Estimates for ideal, clean interfaces

formula; functional; remark; result
P2/c ScNbO4(110) on R-3c Ba3W2O9(01-12); ML-predicted r2SCAN+rVV10; -; separation work 0.8 J m⁻²
film of monoclinic CoGe(110) on tetragonal MoO2(100); ML-predicted r2SCAN+rVV10; -; separation work 1.6 J m⁻²
film of hexagonal VP(10-10) on tetragonal La2O2Te(103); ML-predicted r2SCAN+rVV10; this method failed a lab check: work of separation; separation work 0.7 J m⁻²
P63mc ZnS(0001)B on Fm-3m Mg2Ge(111); ML-predicted r2SCAN+rVV10; -; separation work 0.6 J m⁻²
film of orthorhombic TiSi(001) on rhombohedral RbLaS2(10-14); ML-predicted r2SCAN+rVV10; this method failed a lab check: work of separation; separation work 0.8 J m⁻²
I41md TaAs(103) on Fm-3m LaMg3(110); ML-predicted r2SCAN+rVV10; -; separation work 2.2 J m⁻²
β-silicon nitride-structured Si3N4(10−10) covered by Pt3Sn(111); ML-predicted r2SCAN+rVV10; this method failed its lab check; ideal work of separation (W_sep) 2.2 J m⁻²
film of cubic Nb3Ge(111) on orthorhombic SrV2O6(100); ML-predicted r2SCAN+rVV10; this method failed a lab check: work of separation; separation work 2 J m⁻²
film of hexagonal La(0001) on β-Mn-type Mo3Al2C(110); ML-predicted r2SCAN+rVV10; -; separation work 3.2 J m⁻²
R32 Ni3S2(10-11) on I4/mcm BaTe2(101); ML-predicted r2SCAN+rVV10; this method failed a lab check: work of separation; separation work 0.8 J m⁻²
film of α-Ga(001) on trigonal Ag2BaS2(0001); ML-predicted r2SCAN+rVV10; this method failed a lab check: work of separation; separation work 1.2 J m⁻²
film of monoclinic TaSb2(10-1) on tetragonal RbN3(100); ML-predicted r2SCAN+rVV10; this method failed a lab check: work of separation; separation work 0.3 J m⁻²
film of rhombohedral Ti2O3(01-12) on hexagonal Ru(10-11); ML-predicted r2SCAN+rVV10; -; separation work 3.3 J m⁻²
Mo2C(111) covered by Ca(001); ML-predicted r2SCAN+rVV10; this method has passed no lab check, and failed one on pairs that react; ideal work of separation (W_sep) 2.2 J m⁻²
film of hexagonal C(0001) on NaCl-type LiI(100); ML-predicted r2SCAN+rVV10; this method failed a lab check: work of separation; separation work 0.2 J m⁻²
C2/m NbAs2(001) on I4/mcm Mo5Si3(100); ML-predicted r2SCAN+rVV10; -; separation work 3.9 J m⁻²
film of tetragonal FePt(100) on rhombohedral RbLuS2(10-14); ML-predicted r2SCAN+rVV10; this method failed a lab check: work of separation; separation work 1.2 J m⁻²
YVO4(100) covered by In(101); ML-predicted r2SCAN+rVV10; this method failed a lab check: a work of adhesion's change between two substrates; ideal work of separation (W_sep) 0.5 J m⁻²
Pnnm FeP2(010) on Pnma PbBr2(001); ML-predicted r2SCAN+rVV10; -; separation work 0.3 J m⁻²
film of cubic Laves phase MgCu2(111) on hexagonal TaB2(10-11); ML-predicted r2SCAN+rVV10; -; separation work 3 J m⁻²
film of tetragonal VNi3(001) on rhombohedral RbSmS2(11-20); ML-predicted r2SCAN+rVV10; this method failed a lab check: work of separation; separation work 1.9 J m⁻²
Fm-3m LaH2(111) on Pnma YCuS2(001); ML-predicted r2SCAN+rVV10; this method failed a lab check: work of separation; separation work 0.9 J m⁻²
P-3m1 SiTe2(10-10) on Fd-3m MgSc2S4(110); ML-predicted r2SCAN+rVV10; this method failed a lab check: work of separation; separation work 0.4 J m⁻²
film of CsCl-type TiRe(100) on orthorhombic InOF(100); ML-predicted r2SCAN+rVV10; this method failed a lab check: work of separation; separation work 3 J m⁻²
film of body-centered cubic Nb(110) on cubic ZrB12(110); ML-predicted r2SCAN+rVV10; -; separation work 4.9 J m⁻²
film of tetragonal VNi3(001) on hexagonal Yb3Si5(10-11); ML-predicted r2SCAN+rVV10; -; separation work 3.3 J m⁻²
film of pyrite-type PdSb2(100) on trigonal SnSe2(0001); ML-predicted r2SCAN+rVV10; this method failed a lab check: work of separation; separation work 0.4 J m⁻²
film of cubic YIr2(110) on L12 NbRh3(100); ML-predicted r2SCAN+rVV10; -; separation work 4.5 J m⁻²
Fm-3m Xe(111) on R-3m Ba3V2O8(0001); ML-predicted r2SCAN+rVV10; -; separation work 0.2 J m⁻²
film of tetragonal Sr4As2O(001) on cubic Tl2PtCl6(100); ML-predicted r2SCAN+rVV10; -; separation work 0.8 J m⁻²
Co(0001) on Ti-ended Ti2GaC(0001) (211 MAX structure); ML-predicted r2SCAN+rVV10; this method has passed no lab check, and failed one on pairs that react; ideal work of separation (W_sep) 4.9 J m⁻²
film of orthorhombic Nb2B3(010) on trigonal PtSe2(0001); ML-predicted r2SCAN+rVV10; -; separation work 2.1 J m⁻²